formula & space group & method & birefringence \\
\hline
Cd$_{3}$In$_{2}$Se$_{6}$ & R3 & ML-r2SCAN and r2SCAN+rVV10 & 0.022 \\
Cs$_{9}$Be$_{6}$V$_{2}$In$_{2}$F$_{33}$ & P-1 & ML-DFT-HSE06 & 0.014 \\
SrLuFeGeO$_{6}$ & Pc & ML-r2SCAN+U and HSE06 & 0.032 \\
Y$_{3}$BO$_{3}$N$_{2}$ & P-6m2 & ML-DFT-HSE06 & 0.048 \\
Sr$_{12}$Co$_{14}$O$_{33}$ & I-4 & ML-DFT-HSE06 & 0.106 \\
Tl$_{2}$CaSnO$_{6}$ & R3 & ML-DFT-HSE06 & 0.095 \\
Rb$_{3}$Li$_{2}$I$_{5}$ & Imm2 & ML-r2SCAN and r2SCAN+rVV10 & 0.010 \\
La9Sc3Zn4Te2S20 & P4 & ML-r2SCAN and r2SCAN+rVV10 & 0.039 \\
Cd$_{3}$Sb$_{2}$Se$_{6}$ & R3 & ML-r2SCAN and r2SCAN+rVV10 & 0.152 \\
CaTe$_{3}$Se$_{4}$O$_{7}$ & Cm & ML-r2SCAN and r2SCAN+rVV10 & 0.430 \\
BaSrCuP2O8 & P2/c & ML-DFT-HSE06 & 0.050 \\
VBiSe$_{3}$O & Pnna & ML-r2SCANh, of the electrons alone, at long wavelengths & 0.968 \\
Cd$_{2}$MgTe$_{3}$ & Cc & ML-r2SCAN and r2SCAN+rVV10 & 0.007 \\
Mg$_{7}$VCoO$_{11}$ & Pnma & ML-DFT-HSE06 & 0.062 \\
ZnInBi$_{4}$Te$_{4}$Se$_{3}$N & P2$_{1}$/m & ML-DFT-HSE06 & 0.690 \\
K2ThO3 & C2/m & ML-DFT-r2SCAN & 0.115 \\
Ba$_{2}$MgZrS$_{5}$ & Cmc2$_{1}$ & ML-DFT-HSE06 & 0.210 \\
Ba$_{3}$CuNb$_{2}$O$_{9}$ & P1 & ML-DFT-HSE06 & 0.060 \\
AsOF$_{3}$ & P-1 & ML-r2SCAN and r2SCAN+rVV10 & 0.059 \\
TeO3 & P4/ncc & ML-r2SCAN+U, of the electrons alone, at long wavelengths & 0.071 \\
Na$_{3}$ScSnS$_{5}$ & Cc & ML-r2SCANh, of the electrons alone, at long wavelengths & 0.240 \\
CaAu2SiSe4 & I222 & ML-r2SCAN and r2SCAN+rVV10 & 0.369 \\
Ce6MgSn2O17 & P2/c & ML-DFT-r2SCAN & 0.073 \\
In$_{6}$BiSe$_{9}$I$_{2}$ & P-1 & ML-r2SCAN and r2SCAN+rVV10 & 0.231 \\